# Predictions of a model fitted to DFT (not calculations)

With ML-r²SCAN, we obtain for Ta2VC2 (C2/m) a visible light transmittance of a 10 nm film of 23.1 %.

Calculations on orthorhombic rhodium(II) oxide (#59) with ML-r²SCAN yield a visible light transmittance of a 10 nm film of 39.8 %.

With ML-r²SCAN, we obtain for trigonal YHfGe8B8Sb6 (#156) a visible light transmittance of a 10 nm film of 25.4 %.

Calculations on tetragonal ZrIrInZn (#119) with ML-r²SCAN yield a visible light transmittance of a 10 nm film of 20.6 %.

Calculations on tetragonal Mg2Sc4NbGe5Ru2 (#99) with ML-r²SCAN yield a visible light transmittance of a 10 nm film of 22.7 %.

Calculations on cubic RuRh3In4 (#229) with ML-r2SCAN+rVV10 yield a visible light transmittance of a 10 nm film of 28.3 %.

Calculations on tetragonal Y5ZrScSnRh5 (#123) with ML-r²SCAN yield a visible light transmittance of a 10 nm film of 34.4 %.

Calculations on monoclinic Ta4CS (#12) with ML-r²SCAN yield a visible light transmittance of a 10 nm film of 22.0 %.

Calculations on orthorhombic W3Sb (#25) with ML-r2SCAN+rVV10 yield a visible light transmittance of a 10 nm film of 16.3 %.

With ML-r²SCAN, we obtain for orthorhombic Y2MgTi2PPt5 (#67) a visible light transmittance of a 10 nm film of 26.9 %.

Calculations on orthorhombic In9Cu2AsPd15Au5 (#63) with ML-r²SCAN yield a visible light transmittance of a 10 nm film of 34.0 %.

With ML-r²SCAN, we obtain for tetragonal ordered SrIn0.8Al0.2 (#123) a visible light transmittance of a 10 nm film of 36.8 %.

With ML-r²SCAN, we obtain for Rh3Ag8W (P3m1) a visible light transmittance of a 10 nm film of 21.8 %.

With ML-r²SCAN, we obtain for monoclinic Ba2Sr5 (#15) a visible light transmittance of a 10 nm film of 58.7 %.

Calculations on tetragonal Pt9In2Te (#123) with ML-r²SCAN yield a visible light transmittance of a 10 nm film of 11.9 %.

With ML-r²SCAN, we obtain for triclinic Ga3PdAu (#2) a visible light transmittance of a 10 nm film of 16.6 %.